Properties predicted by machine learning for known or invented materials (not first-principles results).

Task: estimate the ML-DFT (r2SCAN) result for a BaP2N4(02-21) slab in R-3, rhombohedral (from the bulk band edges).
Answer: ionization potential (IP) 5.15 eV

Q: What does ML-RPBE give for the (001) surface of AlSn15O32 in Fmmm?
A: The DFT-RPBE adsorption energy E_ads of N is 2.10 eV.

Task: estimate the ML-r²SCAN+rVV10 result for amorphous W0.59Pb0.41O2.18 (remark: a learned potential made the glass).
Answer: Young's modulus (Y) 34.2 GPa

Q: What does ML-r²SCAN+rVV10 give for amorphous SiAlOxNy (Si:Al = 75:25, O:N = 56:44) (remark: a learned potential made the glass)?
A: The formation energy is -2.09 eV per atom.